Estimated by a model fitted to DFT

Q: What does estimated HSE06 give for the potassium–beryllium complex (KAl–BeAl) in w-AlN (remark: shallow levels aren't counted)?
A: The transition level ε(0/-) measured from the VBM is 1.32 eV.

Q: What does surrogate HSE06 give for the yttrium–lanthanum complex (YGe–LaGe) in rutile GeO2?
A: The association energy for neutral pair from neutral constituents (positive means attraction) is 0.81 eV.

Q: What does ML-predicted HSE06 give for interstitial Cr next to interstitial Ni in C [Fd-3m]?
A: The association energy for (Cr(i)-Ni(i))^{-} from Cr(i)^{0} + Ni(i)^{-} (positive means attraction) is 2.63 eV.

Q: What does ML-HSE06 give for the silicon–indium complex (SiC–InC) in 4H-SiC [P6_3mc, No. 186] (remark: shallow levels aren't counted)?
A: The transition level ε(+/0) measured from the VBM is 1.4 eV.

Q: What does ML-estimated HSE06 give for P on O's site next to Ta on In's site in bixbyite In2O3 [Ia-3]?
A: The association energy for E_F at the CBM (positive means attraction) is 1.11 eV.

Task: estimate the estimated HSE06 result for the carbon–carbon complex (CO–CO) in wurtzite ZnO [P6_3mc, No. 186] (remark: shallow levels aren't counted).
Answer: transition level ε(0/-) measured down from the CBM 0.07 eV

Q: What does ML-predicted HSE06 give for the lithium–copper complex (Li(i)–Cu(i)) in alpha-quartz SiO2 [P3_221, No. 154] (remark: shallow levels aren't counted)?
A: The transition level ε(2+/0) measured from the VBM is 4.38 eV.

Q: What does ML-estimated HSE06 give for the oxygen–iron complex (OS–FeW) in 2H-WS2 (remark: shallow levels aren't counted)?
A: The transition level ε(0/2-) measured from the VBM is 0.93 eV.

Task: estimate the surrogate HSE06 result for Hf on Zr's site next to interstitial Cu in monoclinic ZrO2 [P21/c] (remark: shallow levels aren't counted).
Answer: transition level ε(3+/2+) measured from the VBM 0.52 eV

Task: estimate the ML-predicted HSE06 result for interstitial Cr next to interstitial O in wurtzite GaN [P63mc].
Answer: association energy for E_F at the VBM (positive means attraction) 0.44 eV

Q: What does ML-HSE06 give for B on Mo's site next to N on S's site in 2H-MoS2 [P63/mmc] (remark: shallow levels aren't counted)?
A: The transition level ε(2-/3-) measured from the VBM is 1.2 eV.

Q: What does ML-predicted HSE06 give for the lithium–iron complex (Li(i)–Fe(i)) in tetragonal ZrSiO4 [I4_1/amd, No. 141] (remark: shallow levels aren't counted)?
A: The transition level ε(2+/+) measured from the VBM is 3.72 eV.

Q: What does ML-HSE06 give for the iron–yttrium complex (Fe(i)–Y(Hf)) in baddeleyite-type HfO2?
A: The association energy for (Y(Hf)-Fe(i))^{3-} from Y(Hf)^{-} + Fe(i)^{2-} (positive means attraction) is -0.12 eV.

Task: estimate the ML-HSE06 result for the selenium–scandium complex (SeTe–ScCd) in zinc-blende CdTe [F-43m, No. 216].
Answer: association energy for neutral pair from neutral constituents (positive means attraction) 0.08 eV

Task: estimate the estimated HSE06 result for the carbon–boron complex (C(i)–B(Mg)) in cubic MgO [Fm-3m, No. 225] (remark: shallow levels aren't counted).
Answer: transition level ε(3+/2+) measured from the VBM 2.42 eV

Task: estimate the ML-estimated HSE06 result for P on F's site next to interstitial Na in CaF2 [Fm-3m].
Answer: association energy for E_F at the CBM (positive means attraction) 0.94 eV

Q: What does estimated HSE06 give for the boron–arsenic complex (BIn–AsIn) in ZB InP?
A: The association energy for (As(In)-B(In))^{2+} from As(In)^{2+} + B(In)^{0} (positive means attraction) is 0.03 eV.

Q: What does surrogate r²SCAN give for interstitial phosphorus (P(i)) diffusion in zinc-blende GaSb (q = -1)?
A: The migration barrier is 0.84 eV.

Task: estimate the ML-estimated HSE06 result for Mg on Zr's site next to Ti on Hf's site in HfZrO4 [Pc] (an ordered alloy) (remark: shallow levels aren't counted).
Answer: transition level ε(2+/+) measured from the VBM 0.41 eV

Q: What does ML-HSE06 give for the calcium–arsenic complex (CaGa–AsGa) in cubic GaP?
A: The association energy for (As(Ga)-Ca(Ga))^{+} from As(Ga)^{2+} + Ca(Ga)^{-} (positive means attraction) is 0.84 eV.

Task: estimate the ML-HSE06 result for the vacancy–scandium complex (VSi–ScSi) in β-Si3N4 [P6_3/m, No. 176] (remark: shallow levels aren't counted).
Answer: transition level ε(3-/4-) measured down from the CBM 2.31 eV

Task: estimate the surrogate r²SCAN result for vacancy-mediated iron diffusion on the nitrogen sublattice in rock-salt ZrN.
Answer: migration barrier 4 eV

Task: estimate the surrogate HSE06 result for the zinc–aluminum complex (ZnGa–AlIn) in monoclinic InGaZnO4 [P2/m, No. 10] (ordered alloy phase).
Answer: association energy for neutral pair from neutral constituents (positive means attraction) 0.16 eV

Q: What does estimated HSE06 give for the zinc–lanthanum complex (ZnGa–LaGa) in β-Ga2O3 [C2/m, No. 12]?
A: The association energy for E_F at the CBM (positive means attraction) is 0.11 eV.

Task: estimate the estimated HSE06 result for Fe on Ga's site next to In on Ga's site in zinc-blende GaAs [F-43m].
Answer: association energy for neutral pair from neutral constituents (positive means attraction) 0.04 eV

Q: What does estimated HSE06 give for interstitial carbon (C(i)) diffusion in garnet Y3Al5O12 (q = +4)?
A: The migration barrier is 1.51 eV.

Task: estimate the surrogate HSE06 result for the oxygen–indium complex (OSi–InSi) in c-Si.
Answer: association energy for neutral pair from neutral constituents (positive means attraction) 2.24 eV

Q: What does surrogate HSE06 give for the iron–barium complex (FeB–BaB) in zinc-blende BAs?
A: The association energy for (Ba(B)-Fe(B))^{0} from Ba(B)^{+} + Fe(B)^{-} (positive means attraction) is 0.84 eV.

Task: estimate the ML-estimated HSE06 result for the nickel–strontium complex (Ni(i)–Sr(W)) in 2H-WSe2 (remark: shallow levels aren't counted).
Answer: transition level ε(+/0) measured from the VBM 0.13 eV

Task: estimate the ML-estimated HSE06 result for the strontium–strontium complex (SrAl–SrAl) in α-Al2O3 [R-3c, No. 167].
Answer: association energy for neutral pair from neutral constituents (positive means attraction) 1.01 eV

Q: What does surrogate HSE06 give for Sr on Be's site next to interstitial Na in wurtzite BeO [P63mc]?
A: The association energy for (Sr(Be)-Na(i))^{2+} from Sr(Be)^{+} + Na(i)^{+} (positive means attraction) is -0.22 eV.

Q: What does estimated HSE06 give for the copper–boron complex (CuGe–BGe) in diamond-cubic Ge [Fd-3m, No. 227]?
A: The association energy for neutral pair from neutral constituents (positive means attraction) is -0.07 eV.